Output of a DFT surrogate (not simulated directly)

At the ML-r2SCAN level, the amorphous hafnium oxide/crystalline Cu3Ni interface (remark: a learned potential made the glass; this method failed a lab check) shows an effective work function of 4.5 eV. At the ML-r2SCAN level, cubic HgF2 shows an ion-clamped dielectric constant of 3.5. According to ML-r2SCAN, the NbRh/gallium nitride (10-10) contact has a specific interfacial energy of 1.1 J/m². According to ML-HSE06 + SOC, an In0.5Ga0.5As0.9375Sb0.0625/InAsP (P content 93.75%) heterostructure, pseudomorphic on InP(001) (remark: this method failed a lab check) has a conduction-band offset (InAs0.0625P0.9375 minus In0.5Ga0.5As0.9375Sb0.0625) of 0.3 eV. At the ML-HSE06 level, ZnMo6Te6 [C2] shows an estimated bandgap energy of 0.0 eV. At the ML-HSE06 + SOC level, a magnesium sulfide/GaAsP (P content 6.25%) heterostructure, pseudomorphic on Zn0.375Cd0.625Se(001) (remark: this method failed a lab check) shows a valence-band offset (MgS minus GaAs0.9375P0.0625) of -2.3 eV. At the ML-r2SCAN level, MnCdI2 [R3c] shows an ε_elec from r2SCAN of 5.0. According to ML-r2SCAN with hybrid band edges, an amorphous Ta0.6Si0.4O2.3 gate dielectric on ML tungsten disulfide (remark: a learned potential made the glass; this method failed a lab check) has a ΔEc (Ta0.6Si0.4O2.3 relative to WS2) of 0.9 eV. At the ML-r2SCAN level, the amorphous hafnium oxide/Sb3Pt interface, with 4.5 O/nm² at the interface (remark: a learned potential made the glass) shows a W_sep (unrelaxed) of 2.0 J/m². At the ML-r2SCAN level, AlTaO3 [P-6m2] (temperature: 300) shows a lattice contribution to the thermal conductivity at room temperature (directional average, single isotope per element, r2SCAN + BTE) of 48 W/m·K. According to ML-r2SCAN, the TaMn(131) surface [Cmcm] has a H adsorption energy (r2SCAN) of -1.0 eV. At the ML-r2SCAN level, the Np3Te4(20-1) surface [C2/m] shows a H adsorption energy (r2SCAN) of 0.3 eV.